Crystal & Space group & Method & Result \\
\hline
tetragonal Cs1 Ga1 Se2 & I$\bar{4}$2d, tetragonal & ML-r2SCAN+rVV10 & longitudinal speed of sound 2.90 km s⁻¹ \\
monoclinic Al1 Au8 Ni2 & C2/m, monoclinic & ML-r2SCAN & imaginary part of the dielectric constant at a wavelength of 633 nm 16.3 \\
P41212 SiO2(100) on Fm-3m CrN(100) & - & ML-r2SCAN+rVV10 & minimum atom–atom distance between film and substrate 1.77 Å \\
CoZnNiMnTi4O12 & P1 & ML-r2SCAN+U shifted to the HSE06 gap & long-wavelength limit of the optical refractive index n$_∞$ 2.24 \\